ML estimates for materials that may not exist (not calculations).

We ran ML-r2SCAN meta-GGA on CaCd₂N₃Rh₃ (space group Cm) and found that its Debye temperature is 333 K. We ran ML-r2SCAN meta-GGA on Bi₂Sc₆Si (space group P6̄2m) and found that its Debye temperature is 320 K. We ran ML-r2SCAN meta-GGA on MoV₂₂ (space group Fd3̄m) and found that its Debye temperature is 380 K. When Al₂Co₂Cr₂SiTa (space group P1) is calculated with ML-r2SCAN meta-GGA, the Debye temperature is 518 K. When Ca2ScZn2 (space group Immm) is calculated with ML-r2SCAN meta-GGA, the Debye temperature is 290 K. We ran ML-r2SCAN meta-GGA on Ta8Ti4P3W2N7 (space group P4/nmm) and found that its Debye temperature is 474 K. When F₈MoNb (space group Cmmm) is calculated with ML-r2SCAN+U, the Debye temperature is 338 K. When CuSc₃ (space group Pnma) is calculated with ML-r2SCAN meta-GGA, the Debye temperature is 340 K. When BaGeRuSc₂ (space group P4/nmm) is calculated with ML-r2SCAN meta-GGA, the Debye temperature is 256 K. We ran ML-r2SCAN meta-GGA on SrPt2Pd10 (space group Cmcm) and found that its Debye temperature is 263 K. We ran ML-r2SCAN+rVV10 on Ca₅MgSe₆ (space group Fm3̄m) and found that its Debye temperature is 350 K. When AuBaCaZn (space group Amm2) is calculated with ML-r2SCAN meta-GGA, the Debye temperature is 149 K. When F₂O₆S₂Sm (space group P3̄) is calculated with ML-r2SCAN+rVV10, the Debye temperature is 273 K. When BaPdAg2Mg4 (space group R-3m) is calculated with ML-r2SCAN meta-GGA, the Debye temperature is 217 K. When As₃CoY (space group Cmmm) is calculated with ML-r2SCAN meta-GGA, the Debye temperature is 330 K. When BiInSn (space group Pnma) is calculated with ML-r2SCAN meta-GGA, the Debye temperature is 115 K. We ran ML-r2SCAN meta-GGA on Ga₄La₂Ni₃Zn (space group P4̄m2) and found that its Debye temperature is 237 K. When Cr₃F₁₈ScY₂ (space group P2) is calculated with ML-r2SCAN+U, the Debye temperature is 411 K. When Mg₄Ru₈Se₃Te₉ (space group Cmcm) is calculated with ML-r2SCAN+rVV10, the Debye temperature is 279 K. We ran ML-r2SCAN+rVV10 on Ba2SiTe2S2 (space group P21/m) and found that its Debye temperature is 202 K. When BaZn2GeSi (space group I4mm) is calculated with ML-r2SCAN meta-GGA, the Debye temperature is 333 K. We ran ML-r2SCAN meta-GGA on MgSe₅Sr₂Zr (space group Cmc2₁) and found that its Debye temperature is 244 K. When La₄Pt₁₀Ta₃ (space group I4/mmm) is calculated with ML-r2SCAN meta-GGA, the Debye temperature is 231 K. We ran ML-r2SCAN meta-GGA on As₆CaO₂₄Zr₄ (space group P1̄) and found that its Debye temperature is 414 K. We ran ML-r2SCAN meta-GGA on Au₂BaHo₃ (space group Pm) and found that its Debye temperature is 143 K. When AgBaO₆Yb₂ (space group C2) is calculated with ML-r2SCAN meta-GGA, the Debye temperature is 350 K. When AgGePd₆ (space group Pmmm) is calculated with ML-r2SCAN meta-GGA, the Debye temperature is 245 K. When Mg3Mn3Al24ZnPd6 (space group R-3m) is calculated with ML-r2SCAN meta-GGA, the Debye temperature is 458 K. When BaGeLi₂S₄ (space group I4̄2m) is calculated with ML-r2SCAN meta-GGA, the Debye temperature is 317 K. When NbP (space group I41md) is calculated with ML-r2SCAN meta-GGA, the Debye temperature is 562 K. We ran ML-r2SCAN meta-GGA on AlIrZn₂ (space group Pmmn) and found that its Debye temperature is 351 K. We ran ML-r2SCAN+rVV10 on Ca8Te6SeS (space group C2/m) and found that its Debye temperature is 285 K.